ML-r²SCAN+rVV10 predicts that TiTe2/monolayer SnS has a unrelaxed work of separation of 0.33 J/m².
ML-r²SCAN+rVV10 gives Ti3C2Cl2/monolayer WSSe (Se side down) a unrelaxed work of separation of 0.29 J/m².
ML-r²SCAN+rVV10 gives Rh(100)/monolayer ZrSe2 a unrelaxed work of separation of 1.70 J/m².
ML-r²SCAN+rVV10 gives ZrN(100)/monolayer WSe2 a unrelaxed work of separation of 0.96 J/m².
ML-r²SCAN+rVV10 gives Tl(0001)/monolayer MoSSe (S side down) a unrelaxed work of separation of 0.53 J/m².
ML-r²SCAN+rVV10 gives Cr(110)/monolayer ZrS2 a unrelaxed work of separation of 2.90 J/m².
ML-r²SCAN+rVV10 gives Ni(100)/monolayer PdSe2 a unrelaxed work of separation of 3.41 J/m².
ML-r²SCAN+rVV10 predicts that monolayer h-BN on Ti(10-11) has a unrelaxed work of separation of 1.86 J/m².
ML-r²SCAN+rVV10 predicts that NiSi2(111)/monolayer MoTe2 has a unrelaxed work of separation of 0.44 J/m².
ML-r²SCAN+rVV10 predicts that TaC(100)/monolayer SnSe2 has a unrelaxed work of separation of 1.24 J/m².
ML-r²SCAN+rVV10 predicts that Fe(110)/monolayer phosphorene has a unrelaxed work of separation of 3.87 J/m².
ML-r²SCAN+rVV10 gives monolayer h-BN on Sn(101) a unrelaxed work of separation of 0.27 J/m².